Estimated by a model fitted to DFT

Pnma CoB(210)/Fm-3m Pt(100) junction by ML-estimated r²SCAN+rVV10 => work of separation W_sep 4.5 J m⁻²
P63/mmc Os(10-10)/Pnnm In4Se3(010) junction by ML-estimated r²SCAN+rVV10 (remark: this method failed a lab check: work of separation) => work of separation W_sep 1.6 J m⁻²
Fm-3m Pd(111)/P2/c MgWO4(010) junction by ML-estimated r²SCAN+rVV10 (remark: this method failed a lab check: work of separation) => work of separation W_sep 0.8 J m⁻²
P4/mmm FePd(101) on Fd-3m SrPd2(111) by ML-estimated r²SCAN+rVV10 => work of separation W_sep 2.3 J m⁻²
P6/mmm YSi2(10-10)/P63/mmc WSe2(0001) junction by ML-estimated r²SCAN+rVV10 (remark: this method failed a lab check: work of separation) => work of separation W_sep 0.3 J m⁻²
Fm-3m ScB12(110)/Cmcm ZrSi(001) junction by ML-estimated r²SCAN+rVV10 => work of separation W_sep 3.3 J m⁻²
Fm-3m PtIn2(110)/Fm-3m HgF2(110) junction by ML-estimated r²SCAN+rVV10 (remark: this method failed a lab check: work of separation) => work of separation W_sep 2.2 J m⁻²
Cmcm CaAg(001)/P6/mmm MgB2(0001) junction by ML-estimated r²SCAN+rVV10 => work of separation W_sep 2.9 J m⁻²
P21/m TaSe3(10-1)/I41/amd WB(001) junction by ML-estimated r²SCAN+rVV10 => work of separation W_sep 0.5 J m⁻²
Fddd TiSi2(001) on Fm-3m CaO(100) by ML-estimated r²SCAN+rVV10 (remark: this method failed a lab check: work of separation) => work of separation W_sep 0.8 J m⁻²
P63/m Ca5P3O12F(0001)/I4/mcm CsN3(110) junction by ML-estimated r²SCAN+rVV10 => work of separation W_sep 0.4 J m⁻²
Pmc21 AlInN2(100) [wurtzite (11-20)]/R-3m NaYS2(10-14) junction by ML-estimated r²SCAN+rVV10 => work of separation W_sep 1.9 J m⁻²
Ce(111) on Al-terminated Ti3AlC2(0001) by ML-estimated r²SCAN+rVV10 (remark: this method has passed no lab check, and failed one on pairs that react) => work of separation W_sep 2.7 J m⁻²
Fm-3m Co2MnSn(100)/P4/mmm NbRu(101) junction by ML-estimated r²SCAN+rVV10 => work of separation W_sep 4.7 J m⁻²
I-4 Ti3Ge(110)/Pm-3m TmAu(111) junction by ML-estimated r²SCAN+rVV10 => work of separation W_sep 2.5 J m⁻²
P63/mmc Zr2InN(0001)/R-3m Ge4As2Te7(0001) junction by ML-estimated r²SCAN+rVV10 (remark: this method failed a lab check: work of separation) => work of separation W_sep 2.1 J m⁻²
Pm-3m BaMoO3(110) on Fm-3m TaC(100) by ML-estimated r²SCAN+rVV10 => work of separation W_sep 1.2 J m⁻²
P63mc AlN(10-10)/Pnma Ca2Sn(100) junction by ML-estimated r²SCAN+rVV10 => work of separation W_sep 1.5 J m⁻²
Fm-3m TaN(100)/Pm-3m Ca3SnO(100) junction by ML-estimated r²SCAN+rVV10 (remark: this method failed a lab check: work of separation) => work of separation W_sep 0.9 J m⁻²
Pnma MgB4(001)/I4/mmm Bi2O2Se(112) junction by ML-estimated r²SCAN+rVV10 => work of separation W_sep 1.7 J m⁻²
Ce(001) on TaB(111) by ML-estimated r²SCAN+rVV10 (remark: this method has passed no lab check, and failed one on pairs that react) => work of separation W_sep 3.4 J m⁻²
Pm-3m PrCd(110)/Fd-3m ZrMo2(110) junction by ML-estimated r²SCAN+rVV10 => work of separation W_sep 3.1 J m⁻²
Fm-3m Ir(111)/P-62m NaO(0001) junction by ML-estimated r²SCAN+rVV10 (remark: this method failed a lab check: work of separation) => work of separation W_sep 1 J m⁻²
CoAl(110) on V-terminated SrVO3(001) by ML-estimated r²SCAN+rVV10 (remark: this method has passed no lab check, and failed one on pairs that react) => work of separation W_sep 1.6 J m⁻²
I4/mmm In(110) on I-42d SiO2(101) by ML-estimated r²SCAN+rVV10 (remark: this method failed a lab check: work of separation) => work of separation W_sep 1.5 J m⁻²
I4/mmm TiAl3(001)/Pnma CaZrO3(100) junction by ML-estimated r²SCAN+rVV10 (remark: this method failed a lab check: work of separation) => work of separation W_sep 1.7 J m⁻²
P63/mmc Nb4AlC3(0001)/Pm-3m CoGa(110) junction by ML-estimated r²SCAN+rVV10 => work of separation W_sep 4.3 J m⁻²
Fm-3m Th(110)/I-43d Cu15Si4(110) junction by ML-estimated r²SCAN+rVV10 => work of separation W_sep 3.4 J m⁻²
I4/mmm La2BiO2(101) on Pm-3m RuAl(110) by ML-estimated r²SCAN+rVV10 => work of separation W_sep 2 J m⁻²
R3m InSe(0001)/R-3m UO2F2(0001) junction by ML-estimated r²SCAN+rVV10 => work of separation W_sep 0.2 J m⁻²
P21/m Ir4Si5(001)/P-3m1 PdTe2(0001) junction by ML-estimated r²SCAN+rVV10 => work of separation W_sep 1.4 J m⁻²
Fm-3m Pt(111)/Fddd Sc2Te3(001) junction by ML-estimated r²SCAN+rVV10 (remark: this method failed a lab check: work of separation) => work of separation W_sep 1.7 J m⁻²